ML-PBEsol gives Ni9Sn3Pd4Ru8 in P4/mmm an intrinsic resistivity at 300 K of 32 μΩ·cm. ML-r²SCAN gives the a-Al$_2$O$_3$/Rh$_3$Zr interface (remark: a learned potential made the glass) a rigid work of separation of 2.1 J m⁻². ML-r²SCAN with HSE06 band edges gives the point defect $\mathrm{F_{O}}$ in ordered Hf$_{0.25}$Zr$_{0.75}$O$_2$ in P1, #1 (remark: further charges may be stable) a charge-state transition level (0/+1) referenced to the VBM of 5.0 eV. ML-r²SCAN gives Ba$_2$HgF$_8$ in P-31m, #162 a shear modulus of elasticity of 19 GPa. ML-r²SCAN+rVV10 with HSE06 band edges gives F on Se's site in MgSe in P63mc (in the growth that favours it most) (remark: further charges may be stable) a formation energy for E$_F$ in the middle of the band gap of 1.0 eV. ML-r²SCAN+rVV10 gives NaYbCl$_4$ in P2/c, #13 (temperature: 300) a directionally averaged lattice thermal conductivity κ$_l$ at 300 K for a monoisotopic composition (Peierls–Boltzmann equation, r2SCAN) of 1.0 W/m-K. ML-r²SCAN gives ordered Ba$_{0.5}$Sr$_{0.5}$Pt$_2$ in F-43m, #216 a formation energy from the elements of -0.9 eV per atom. ML-r²SCAN predicts that Cd$_3$Fe$_2$Ge$_3$Pb$_5$O$_{20}$ in C2/c, #15 has a bulk modulus B of 124 GPa.